Machine-learning estimates, not calculations

compound; symmetry; case; functional; result
beta-silicon nitride; P6_3/m, No. 176; C incorporated on the Si sublattice paired with interstitial Be; surrogate HSE06; binding energy (positive if they attract) (C_Si(0) + Be_i(0) → C_Si–Be_i(0)) 3.46 eV
cubic carbon; Fd-3m, No. 227; As on a lattice site paired with interstitial K; ML-HSE06; binding energy (positive if they attract) (As_C(0) + K_i(+1) + e⁻ → As_C–K_i(0)) 1.38 eV